Q: What does ML-r2SCAN give for LuMg₄Mn₂S₁₈Sc₂Tl₃Zn₆ (space group P2/m)?
A: The energy advantage of parallel spin alignment over the best alternative arrangement is -106 meV per magnetic atom.

Task: estimate the ML-r2SCAN result for LuRhGe (space group Pnma).
Answer: lateral contraction ratio ν 0.296

Task: estimate the ML-r2SCAN result for ZrRh (space group Pm-3m).
Answer: interband part of Im ε(ω) at a photon energy of 1.25 eV 13.7

Task: estimate the ML-r2SCAN result for B₂Fe₉Si₄ (space group I-42m).
Answer: transport spin polarization Pt 52 %

Q: What does ML-r2SCAN+rVV10 give for RbCdBr3 (space group Pnma)?
A: The highest Γ-point LO phonon wavenumber is 181 cm^-1.

Task: estimate the ML-r2SCAN result for AsRh₄Te₈Zr₂ (space group P312).
Answer: interband part of Im ε(ω) at a photon energy of 0.75 eV 20.4

Q: What does ML-r2SCAN+rVV10 give for glassy Si₁₈.₄Zr₇.₈P₆.₁O₆₇.₇ (remark: a learned potential made the glass)?
A: The bond length (mean) is 1.741 Å.

Task: estimate the ML-r2SCAN shifted to the HSE06 gap+SOC result for CsPbSbBr6 (space group P312).
Answer: maximum theoretical PV efficiency for a 0.5-micrometer-thick absorber (direct absorption only) 3.1 %

Q: What does ML-r2SCAN give for Ga₆InZn₅ (space group C2/m)?
A: The density of states at the Fermi energy is 0.302 per eV per atom.

Task: estimate the ML-r2SCAN+U+rVV10 shifted to the HSE06 gap result for F₅Mn (space group P2₁).
Answer: double refraction at long wavelengths 0.259

Task: estimate the ML-r2SCAN result for Pd5ZnAl6 (space group Cmmm).
Answer: N(EF) 0.232 per eV per atom

Task: estimate the ML-r2SCAN result for AsMnRu₂ (space group Fm-3m).
Answer: interband part of Im ε(ω) at a photon energy of 0.5 eV 28.3

Task: estimate the ML-r2SCAN+rVV10 and r2SCAN result for Na2MgHf2S6 (space group C2/m).
Answer: hole polaron coupling constant (Froehlich alpha) 2.17

Q: What does ML-r2SCAN+rVV10 give for NiAl(110) on TiAl-ended Ti3AlN(111) (antiperovskite structure) (remark: this method failed a lab check)?
A: The equilibrium wetting angle θeq is 17 deg.

Q: What does ML-r2SCAN give for Ge₂ORaSc₂ (space group P4/mmm)?
A: The cohesive energy per atom with spin-orbit coupling (SOC) is 4.88 eV per atom.

Task: estimate the ML-r2SCAN result for PdTa₂Ti (space group P4mm).
Answer: opaque-surface solar absorptance α_sol 35.8 %